Cd3TeSe2 in Fdd2, No. 43 / ML-r2SCAN+rVV10 / estimated band gap 0.99 eV
ThPd6Sc12 in R-3m, No. 166 / ML-DFT (r2SCAN) / estimated band gap 0.00 eV
Pb17H16OS in P-1, No. 2 / ML-r2SCAN+rVV10 / estimated band gap 0.00 eV
(NH3OH)2RhF6·2H2O in C2/c, No. 15 / ML-r2SCAN+rVV10 / estimated band gap 0.75 eV
SrMgAl in Pccn / ML-DFT (r2SCAN) / estimated band gap 0.00 eV
Ca6Ni3Ag3Sn5Rh4 in R3m / ML-r2SCAN+rVV10 / estimated band gap 0.00 eV
ScHf2TaCo8 in R3m, No. 160 / ML-DFT (r2SCAN) / estimated band gap 0.00 eV
K3Y3NpS8 in R-3m, No. 166 / ML-r2SCAN+rVV10 / estimated band gap 1.41 eV
LuCo2CO2 in P-1, No. 2 / ML-DFT (r2SCAN) / estimated band gap 0.00 eV
Y4Zn2Cu12B5Pt6 in Imm2, No. 44 / ML-DFT (r2SCAN) / estimated band gap 0.00 eV
ZnSb2As in Pmm2, No. 25 / ML-DFT (r2SCAN) / estimated band gap 0.00 eV
NiS2O7 in Pa-3, No. 205 / ML-r2SCAN+U / estimated band gap 4.42 eV
Ca2GaBi4 in Pmma / ML-r2SCAN+rVV10 / estimated band gap 0.00 eV
Zr2Rh4Pt2B in I4/mmm, No. 139 / ML-DFT (r2SCAN) / estimated band gap 0.00 eV
SrAu2P in P6222 / ML-DFT (r2SCAN) / estimated band gap 0.00 eV
AlInPd12PtRh in Fm-3m / ML-DFT (r2SCAN) / estimated band gap 0.00 eV
Li3Pt2Be13 in P-6m2 / ML-DFT (PBEsol) / estimated band gap 0.00 eV
Be4SiO5 in I4, No. 79 / ML-r2SCAN+rVV10 / estimated band gap 2.64 eV
Tl3Zn2Ta3O14 in R-3m, No. 166 / ML-r2SCAN+rVV10 / estimated band gap 0.88 eV
C16H12P6O2 in P21/c, No. 14 / ML-r2SCAN+rVV10 / estimated band gap 2.75 eV
Tl2BaO2 in R-3m, No. 166 / ML-rev-vdW-DF2 / estimated band gap 1.65 eV
Co3In2O8 in C2/m, No. 12 / ML-DFT (r2SCAN) / estimated band gap 0.09 eV
Nd6UO12 in R-3, No. 148 / ML-r2SCAN+rVV10 (remark: 4f levels left out) / estimated band gap 2.26 eV
CsGaOF2 in Pbcm, No. 57 / ML-DFT (r2SCAN) / estimated band gap 4.61 eV
Cu9Fe4AuSi4Ca2S20 in I-4, No. 82 / ML-DFT (r2SCAN) / estimated band gap 0.67 eV
PaNbBi in I4/mmm / ML-r2SCAN+rVV10 / estimated band gap 0.00 eV
NiGe2PbO6 in P21, No. 4 / ML-r2SCANh / estimated band gap 3.96 eV
NbIn31P32 in P-43m, No. 215 / ML-DFT (r2SCAN) / estimated band gap 0.43 eV
CuCrAs2S6 in C2, No. 5 / ML-r2SCAN+rVV10 / estimated band gap 0.67 eV
Bi3Sb12Pd6Rh4O2 in P3m1 / ML-r2SCAN+rVV10 / estimated band gap 0.00 eV
CaZrTi2O7 in C2/c / ML-DFT (r2SCAN) / estimated band gap 3.79 eV
Pr4Dy8Al9Ga2Cu4 in C2/m, No. 12 / ML-DFT (r2SCAN) (remark: 4f levels left out) / estimated band gap 0.00 eV